However they are worded, all statements below give machine-learned estimates of the named method's results, not calculations or measurements. Some random noise has been added.

Estimated HSE06 puts the neutral complex binding energy for the first-neighbour pair formed by an extra Al atom between lattice sites and Cr occupying one In site in In0.5Ga0.5As, with In and Ga in alternate (001) planes (the real alloy is mostly random) at about 0.81 eV.
As for the Os(0001)/PdCoO2(01-12) (delafossite structure) interface with Cl at an areal density of 7.3 nm^-2 (remark: this method has passed no lab check, and failed one on pairs that react), the relaxed work of separation (cost per unit area of detaching the film, with the impurity on the more favourable face) with estimated r2SCAN+rVV10 comes out at 0.6 J/m².
The estimated HSE06 value of the pairing energy (isolated neutral defects minus neutral pair, positive if bound) for the Fe_Hf substitutional defect paired with Au at an interstitial site at nearest-neighbour distance in HfO2 (Pca21) is 2.9 eV.
The estimated HSE06 value of the defect-pair binding energy for Mg substituting for Si and one Cl atom in place of a host O atom in adjacent positions in the ZrSiO4 (I41/amd) lattice (remark: all defects neutral) is 6.82 eV.
The estimated r2SCAN prediction for the interfacial dopant segregation energy of LuSi (CrB type) on SiGe(001) with the Al-on-Si substitution at the interface (remark: an idealized interface) is about -1.0 eV.
Our estimated r2SCAN estimate of the interfacial work of separation for an overlayer of Ce(111) on MoB(110) (α-MoB structure) with Zr at a coverage of 0.88 ML at the buried interface (remark: not checked against measurements) is 2.3 J/m².
With exchange and correlation described by estimated HSE06, the binding energy for SiGe containing an interstitial Nb atom and the Ni-on-Ge substitution as nearest neighbours (remark: all defects neutral) is about 2.4 eV.
The value we adopt for the estimated HSE06 pair stabilization energy (energy saved by combining two neutral defects into a neutral complex) of the Cr_i defect as a nearest neighbour of the Br-on-O substitution in Al2O3 (R-3c) is -0.3 eV.
The estimated r2SCAN+rVV10 result for the interfacial work of separation (both surfaces relaxed, impurity retained by the one that binds it more strongly) of Ir(111) in contact with SrO(110) (rock salt structure) across an interface containing a sheet density of 7.1e14 B atoms per cm² (remark: this method failed a lab check: a work of adhesion's change between two substrates) is 3.60 J/m².
Our estimated HSE06 estimate of the pairing energy (isolated neutral defects minus neutral pair, positive if bound) for the Fe_i defect as a nearest neighbour of Co at a site normally held by Ga in Ga2O3 is 0.6 eV.
In estimated r2SCAN, the interfacial work of separation (both surfaces relaxed, impurity retained by the one that binds it more strongly) associated with an overlayer of Pb(111) on V-ended 211 MAX-type V2AlC(0001) with 8.6e14 atoms/cm² of F at the buried interface (remark: not checked against measurements) is about 0.6 J/m2.
Next is In(101) deposited over a sheet density of 1.1e15 B atoms per cm² on fluorite-type BaF2(111) (remark: this method failed a lab check: a work of adhesion's change between two substrates), where estimated r2SCAN+rVV10 puts the relaxed film-substrate work of separation at 0.4 J/m².
Based on estimated HSE06, the pairing energy (isolated neutral defects minus neutral pair, positive if bound) for a complex of the C_O substitutional defect and the Zn_i defect at nearest-neighbour separation in Si2N2O (Cmc21) is estimated at about 5.4 eV.
The estimated r2SCAN+rVV10 result for the work of separation after relaxation of the Sr(111)-on-anti-CdI2-type Ta2C(01-11) interface carrying 8.6e14 atoms/cm² of Cr (remark: this method has passed no lab check, and failed one on pairs that react) is about 2.2 J/m².
Estimated HSE06 predicts the neutral complex binding energy for a pair of adjacent defects in zinc-blende GaSb comprising a single Ba atom replacing Ga and an interstitial Cr atom to be 1.3 eV.
With estimated r2SCAN, the solute segregation energy (energy with the dopant at its preferred interface site less that with it in the semiconductor) for a single Al atom replacing Si at the interface of NiGa (CsCl type) on Si(111) (remark: an idealized interface) is -1.6 eV.
The estimated r2SCAN result for the segregation energy (dopant energy at the best interface site minus that inside the semiconductor) of Al on a host lattice site at the Ni3Ge/Si(111) interface (remark: an idealized interface) is -1.66 eV.
